The following values are all machine-learning estimates of the named functional's results, rather than calculations or measurements. Some random noise has been added.

For Ti at an interstitial site at the boundary between SiGe(001) and a film of YSi (remark: an idealized interface), estimated r2SCAN gives the segregation energy (best interface site versus semiconductor bulk, negative values favour pile-up) as about -1.9 eV.
We consider Se on a host lattice site placed at the ReSi (relaxed from COD 4124670)-on-Si(111) interface (remark: an idealized interface), for which the estimated r2SCAN interface segregation energy (lowest-energy interface site minus semiconductor bulk site) is -1.70 eV.
If you need the interface segregation energy (referenced to the dopant inside the semiconductor, negative if the best interface site attracts it) for N on a host lattice site at the interface that Ge(111) forms with Zr3Si2 (remark: an idealized interface), estimated r2SCAN gives -4.50 eV.
We consider the Pd2Ga (relaxed from COD 8102983)/Si(110) interface with the Al-on-Si substitution (remark: an idealized interface), for which the estimated r2SCAN segregation energy (minimum dopant energy over interface sites minus its energy within the semiconductor) is -1.4 eV.
The bulk-to-interface transfer energy (dopant energy at the best interface site minus that in the semiconductor) for one F atom in an interstitial position at the Au3Cu/Si(001) interface (remark: an idealized interface), according to estimated r2SCAN, is -0.6 eV.
Question: For Ge on a host lattice site at the Si(111) face beneath a layer of Pt2Si (remark: an idealized interface), what is the dopant segregation energy (positive if the dopant prefers the semiconductor interior to every interface site) in estimated r2SCAN? Answer: 0.53 eV.
For the dopant segregation energy for interstitial Na at the junction of Ta2Co (relaxed from COD 1524529) and Si(111) (remark: an idealized interface), the estimated r2SCAN value is -2.39 eV.
Estimated r2SCAN | substitutional C at the SiGe(110) face beneath a layer of Y2Au (remark: an idealized interface) | segregation energy per dopant atom | about -0.84 eV
Result for W5Si3 on Si(111) with the Pd interstitial at the interface (remark: an idealized interface), estimated r2SCAN level, segregation energy (minimum dopant energy over interface sites minus its energy within the semiconductor): about -1.4 eV.
The short answer is that the estimated r2SCAN segregation energy (final minus initial energy as the dopant leaves the semiconductor interior for the best interface site) for the Zr5Si3/Si(111) interface with interstitial O (remark: an idealized interface) is -0.74 eV.
Density functional theory with estimated r2SCAN puts the bulk-to-interface segregation energy for interstitial Mn where Pb meets SiGe(001) (remark: an idealized interface) at about -1.2 eV.
Estimated r2SCAN segregation energy for an interface between Yb and Si(111) containing the S interstitial (remark: an idealized interface): -5.3 eV.
